Estimates, from a fitted model

Columns: ML-estimated lattice parameter c [Å]; ML-estimated melting temperature [kelvins]
hexagonal CsAl<sub>0.88</sub>Fe<sub>0.12</sub>F<sub>4</sub> (P-62m, #189) = 8.20, 943
Hf1.0149Mn1.4551Fe0.5Ge0.03 (I41/amd) = 9.06, 1808
tetragonal Sc<sub>2</sub>Ge (I4/mmm, #139) = 9.72, 2228
tetragonal Ca<sub>3</sub>Bi<sub>2</sub>O<sub>6</sub> (I4/mmm, #139) = 12.56, 1573
trigonal NaBaPO<sub>4</sub> (P31c, #159) = 8.12, 1498
hexagonal Mn<sub>0.8721</sub>Co<sub>0.0969</sub>Nb<sub>3</sub>O<sub>6</sub> (P6<sub>3</sub>22, #182) = 11.57, 1880
Cs3Bi1.3Sb0.7Br9 (P-3m1) = 10.02, 937
hexagonal Ta<sub>2</sub>Al<sub>0.6</sub>Tl<sub>0.4</sub>C (P6<sub>3</sub>/mmc, #194) = 17.50, 2354
tetragonal MgH<sub>1.8</sub>F<sub>0.2</sub> (P4<sub>2</sub>/mnm, #136) = 4.437, 1023
tetragonal Eu<sub>2</sub>MnOS<sub>6</sub>Si<sub>2</sub> (P-42<sub>1</sub>m, #113) = 5.95, 1351
tetragonal Rb<sub>3</sub>Cu<sub>2</sub>Br<sub>7</sub> (I4/mmm, #139) = 13.05, 681
hexagonal AuSb<sub>2</sub>Si (P6<sub>3</sub>/mmc, #194) = 13.17, 775
trigonal Ag<sub>3</sub>LaBi<sub>2</sub> (P-3m1, #164) = 6.99, 1125
tetragonal BaRu<sub>2</sub>F<sub>2</sub> (I4/mmm, #139) = 9.79, 1529
rhombohedral SrAg<sub>2</sub>SnS<sub>4</sub> (R3c, #161) = 9.45, 1144
Al2.69Ge0.31Ni2 (P-3m1) = 5.88, 1604
rhombohedral Cr<sub>6</sub>Pd<sub>0.33</sub>B<sub>6.67</sub> (R-3m, #166) = 13.00, 2212
hexagonal SrNa(ReO<sub>4</sub>)<sub>3</sub> (P6<sub>3</sub>/m, #176) = 10.84, 891
Bi2SiB4Pt0.133Ni0.007 (I4/mcm) = 12.25, 1226
hexagonal LaPd<sub>2</sub> (P6/mmm, #191) = 5.43, 1593
Li4BiO5 (I4/m) = 7.60, 1294
hexagonal Gd<sub>3</sub>WO<sub>6</sub>Br<sub>3</sub> (P6<sub>3</sub>/m, #176) = 5.19, 1658
LaNi2Al2C (I4/mmm) = 9.02, 1644
hexagonal PICd (P-62m, #189) = 8.47, 862